Surrogate-model predictions

1. monoclinic hafnium(IV) oxide [P2₁/c], Ta_Hf–Liᵢ: ML-predicted HSE association energy for (Ta_Hf–Liᵢ)′ from Ta_Hf′ + Liᵢ× (isolated defects minus complex) 0.42 eV
2. c-diindium trioxide, La_In–W_In: surrogate HSE association energy for (La_In–W_In)••• from La_In× + W_In••• (isolated defects minus complex) 0.19 eV